Estimates, from a fitted model

For each compound: ML-estimated band gap [electron volts]; ML-estimated T_m [kelvin]; ML-estimated Young's modulus E [GPa]; ML-estimated enthalpy of formation [eV atom⁻¹]
SrPr₂CuS₅, 1.84 1616 85 -1.97
Ag₂WS₆H₄ (Pbca, No. 61), 2.41 604 19.4 -0.26
Sn₂SbSeSI₃ (Cmcm, No. 63), 1.55 686 26.0 -0.39
Pr2Ga6Pb3O15, 3.53 1532 99 -2.25
MnZn(SiN2)2, 3.78 1822 252 -1.03
CsTmZnSe₂.₈₈S₀.₁₂, 2.52 1499 42.4 -1.62
Cu1.122Ag0.1Al5.187Se7.591, 2.75 1440 60 -0.97
Nd₂Ge₂S₇, 2.56 1298 61 -1.36
KTaAg2S4, 2.43 1032 24.1 -0.83
K2ZnSb0.95As0.05S4H, 2.76 827 25.6 -0.87
Na₃Ce₄Te₁₂In₃, 1.29 1132 31.6 -1.16
Ni(Y₁₉O₂₉)₂, 5.06 2610 176 -3.89
CaY2B10O19, 7.36 1348 163 -3.02
CuGeSe₇Y₃ (P6₃, No. 173), 1.88 1403 76 -1.46
ReH₄, 3.67 569 81 0.14
Ge₀.₇Te₀.₂Pb₀.₃Se₀.₈, 0.71 850 39.4 -0.34
CaGd₂Hf₃O₁₀, 5.46 2512 227 -3.79
KAlSnTe4, 1.28 905 22.3 -0.61
Cs₂Na₀.₂₅K₀.₇₅BiBr₆, 2.61 889 19.3 -1.53
Tm₂Mo₃S₁₂, 1.71 1142 40.5 -0.98
Y₀.₂₅Nd₀.₇₅VO₄, 3.51 1944 119 -3.16
CsK1.5Na0.5Sb, 0.92 844 18.7 -0.54
Ag0.05Li0.95InTe2, 1.66 970 29.9 -0.67
Si0.85Ge0.15H3I (P21/c), 4.44 320 11.6 -0.14
NiGaSe3, 1.03 1149 56 -0.56
MnPb₀.₉₄Sn₀.₀₆S₃, 1.10 1099 58 -0.61
Te₀.₂Ti₀.₈O₂, 2.99 1581 157 -2.81
Sr₀.₁Ca₁.₉NF, 3.01 1792 121 -2.25
SiH6CI3N, 2.77 479 13.2 -0.37
Sr₂ZnO₂Ca₀.₀₆Cu₁.₉₄Se₂ (I4/mmm, No. 139), 2.25 1503 97 -1.68
InAs₀.₉₉P₀.₀₁, 0.39 1168 71 -0.30
Cs2La2Sb2S9, 2.44 1119 32.0 -1.30